Values estimated by a neural network for materials that may not exist

Within ML-r2SCAN+rVV10, BiPSe4 (C2/c) is found to have an electron effective mass of 0.56 electron masses.

Ti₄Co₅As₅ (No. 82) was studied in ML-DFT (r2SCAN), where its electron effective mass equals 3.3 electron masses.

sodium hexafluorostannate(IV) (No. 136) was studied in ML-DFT (r2SCAN), where its electron effective mass equals 0.72 electron masses.

Sr2P2SO (P-1) was studied in ML-r2SCAN+rVV10, where its electron effective mass equals 0.76 electron masses.

CsAsP₂O₈ (No. 147) was studied in ML-DFT (r2SCAN), where its electron effective mass equals 1.48 electron masses.

Ge4H10CaP8O6 (P-1) was studied in ML-r2SCAN+rVV10, where its electron effective mass equals 1.27 electron masses.

Within ML-DFT (r2SCAN), SrAl₄As₂O₁₂ (No. 8) is found to have an electron effective mass of 0.51 electron masses.

Mg₃CdO₄ (No. 215) was studied in ML-DFT (r2SCAN), where its electron effective mass equals 0.34 electron masses.

Within ML-r2SCAN+U, Li₄BiNiO₆ (No. 5) is found to have an electron effective mass of 5.2 electron masses.

Pa₂O₂TeS₂ (No. 166) was studied in ML-r2SCAN+rVV10, where its electron effective mass equals 3.5 electron masses.

Sr₂YGa₃O₈ (No. 81) was studied in ML-DFT (r2SCAN), where its electron effective mass equals 0.41 electron masses.

Within ML-r2SCAN+U, Mg₃Mn₃V₄O₁₆ (No. 12) is found to have an electron effective mass of 8.9 electron masses.

Within ML-DFT (r2SCAN), ThHf₂N₄ (No. 62) is found to have an electron effective mass of 0.47 electron masses.

Within ML-r2SCAN+rVV10, Y₂BrCl₂ (No. 12) is found to have an electron effective mass of 2.03 electron masses.

IrBiP (P21/c) was studied in ML-DFT (r2SCAN), where its electron effective mass equals 0.43 electron masses.

Within ML-r2SCAN+rVV10, SrCaTe₂ (No. 166) is found to have an electron effective mass of 0.37 electron masses.

Within ML-r2SCAN+rVV10, C22H32N2O5 (P1) is found to have an electron effective mass of 10.7 electron masses.

NaY3O4Br2 (Amm2) was studied in ML-DFT (r2SCAN), where its electron effective mass equals 0.69 electron masses.

CsKMoSeS2 (Cc) was studied in ML-r2SCAN+rVV10, where its electron effective mass equals 3.0 electron masses.

IrSb₃(PO₄)₆ (No. 146) was studied in ML-DFT (r2SCAN), where its electron effective mass equals 1.17 electron masses.

Within ML-r2SCAN+rVV10, RbPaS₃ (No. 148) is found to have an electron effective mass of 16.0 electron masses.

CaRhIO₆ (No. 163) was studied in ML-r2SCAN+rVV10, where its electron effective mass equals 3.3 electron masses.

Within ML-r2SCAN+rVV10, Rb₃SmSb₂ (No. 206) is found to have an electron effective mass of 0.61 electron masses.

Ba₂Cd(BS₃)₂ (No. 12) was studied in ML-DFT (r2SCAN), where its electron effective mass equals 0.77 electron masses.

Within ML-DFT (r2SCAN), CaAg2SiS4 (I222) is found to have an electron effective mass of 0.28 electron masses.

Within ML-r2SCAN+rVV10, CaYLiBr₆ (No. 2) is found to have an electron effective mass of 2.13 electron masses.

Within ML-r2SCAN+rVV10, C30H22Cl2Ti2O4Pt (P-1) is found to have an electron effective mass of 14.7 electron masses.

Within ML-DFT (r2SCAN), Gd₂MgThO₆ (No. 36) is found to have an electron effective mass of 2.44 electron masses.

MnNbPO₆ (No. 163) was studied in ML-r2SCAN+U, where its electron effective mass equals 1.55 electron masses.

Within ML-r2SCAN+rVV10, C₁₇H₁₇BrV₂O₃ (No. 2) is found to have an electron effective mass of 19.8 electron masses.

Within ML-r2SCAN+rVV10, ScIn₃Se₆ (No. 156) is found to have an electron effective mass of 0.204 electron masses.

Within ML-r2SCAN+rVV10, Mg₄GePb₃Br₄F₁₂ (No. 82) is found to have an electron effective mass of 1.01 electron masses.